# Learned estimates of DFT results for real and hypothetical materials (not calculations)

[ML-r2SCAN] MnRu (space group No. 221), Ru_Mn–Mn_Ru double antisite, charge: 0: formation energy of a close antisite pair = 0.53 eV
[ML-HSE06] K₂Th₈(CN₂)₅N₈ (space group No. 139): predicted band gap E_g = 2.40 eV
[ML-r2SCAN+rVV10] NaSb (space group P21/c), (100) surface: ionization energy = 3.50 eV
[ML-r2SCAN+rVV10] 23.3Nb₂O₅-44TiO₂-22.7PbO-10La₂O₃ glass (mol%) (remark: a learned potential made the glass): formation energy per atom (E_form) = -3.00 eV per atom
[ML-r2SCAN+U] Ba3Gd2TaTiNb2O13 (space group P4mm): bulk modulus K = 166 GPa
[ML-HSE06] Nd₂BeGeO₆ (space group No. 14): ε_s = 19.1
[ML-r2SCAN+rVV10] Ba₂Li₂AsP (space group No. 187) (remark: without LO-TO splitting): highest-frequency Γ mode without LO–TO splitting = 360 cm⁻¹
[ML-r2SCAN+rVV10] F-43m BeSe(110) on I-42m Cu2ZnGeS4(001) (remark: this method failed a lab check): interfacial work of separation = 0.36 J m⁻²